Values estimated by a neural network (not calculations):

C₂O₂Se in I4/mmm, (114) facet, from the bulk band edges
functional: ML-HSE
VBM depth below vacuum: 6.72 eV

LaSb₃O₉ in P2₁/m, (010) facet, from the bulk band edges
functional: ML-HSE
VBM depth below vacuum: 8.43 eV

AgCaSF in R-3m, (0001) facet, from the bulk band edges
functional: ML-HSE
VBM depth below vacuum: 5.55 eV

AgErSrS₃ in Cmcm, (001) facet, from the bulk band edges
functional: ML-r²SCAN
remark: 4f levels left out
VBM depth below vacuum: 5.12 eV

C₆H₅N₃O₄ in P-1, (-111) facet, from the bulk band edges
functional: ML-HSE
VBM depth below vacuum: 7.00 eV

Zn₂BeSe₃ in Cc, (22-1) facet, from the bulk band edges
functional: ML-HSE
VBM depth below vacuum: 6.29 eV

Tl3Sr2PaSe6 in C2/m, (010) surface, from the bulk band edges
functional: ML-HSE
VBM depth below vacuum: 4.79 eV

Fr₂V(H₂P₂O₇)₂·2H₂O in P-1, (101) facet, from the bulk band edges
functional: ML-r2SCAN+U
VBM depth below vacuum: 4.33 eV